Estimates, from a fitted model

For each compound: ML-estimated elastic constant C44 [gigapascals]; ML-estimated atomic volume [Å^3]; ML-estimated Youngs modulus [gigapascals]; ML-estimated bulk modulus [GPa]; ML-estimated highest phonon frequency ω_max [cm⁻¹]
Ag3InSe3 (R3m) | 12.8 23.9 32.9 42 220
Ti2Ga2O7 (Fd-3m) | 96 10.04 271 220 821
Ca7Nb4Fe2Si3O26 | 38.5 12.37 132 130 985
BaNi5 | 56 15.07 129 110 276
W0.7Nb0.3 (Im-3m) | 115 16.42 315 270 262
Ge0.02Au0.98 | 35.2 16.92 67 170 147
NbTiOs | 87 15.99 253 240 317
HfS2O8 | 53 11.52 119 90 1295
TiC0.2275N0.6825 | 184 9.86 463 280 635
PtRu3 (Fm-3m) | 169 13.92 418 300 230
Ta0.04Mo0.96Te2 | 22.7 25.0 69 38 286
Al0.8Co6.32Mn0.528W0.352 | 137 11.65 222 180 337
CeAl5Co (P4/mmm) | 74 17.77 164 100 386
Sr3FePbO6 | 57 14.54 142 120 597
Tl0.97Cs0.03Cl (Pm-3m) | 7.7 29.7 23.6 23 55.7
HfI2 | 15.5 31.4 42.4 28 188
Ge0.03Sn0.97 | 24.0 29.6 52 49 163
Gd6Zr7Te3O29 | 54 13.25 150 140 766
Ca2NbO4 | 73 12.77 179 130 701
Fe0.69Pt0.31 | 89 13.64 154 160 258
Cu3SrTa2O9 (P63/m) | 58 11.88 157 110 834
Mg0.53Fe0.47O | 92 9.80 205 160 521
Ca0.12Mn1.8225Si3Al1.98Fe0.47Te0.6075O12 (Ia-3d) | 92 10.36 227 170 1018
Ti0.2Zr0.8W2O8 | 28.6 17.30 88 80 1045
Cs4Tl2Ag3Cl13 | 8.4 29.6 22.6 24 280
Hf0.354Nb0.531B2 | 243 9.17 550 270 850
K1.05Pt0.95 | 12.4 28.9 38.5 35 245
Al0.064In0.736Co6.32W0.88 | 122 12.20 221 190 292
HfS | 107 17.12 216 150 300
YbMnCu | 36.4 19.29 77 61 224
Ti0.86V0.14 | 48.0 17.04 108 100 279
Zn0.08Mg0.92 | 20.1 22.3 55 37 277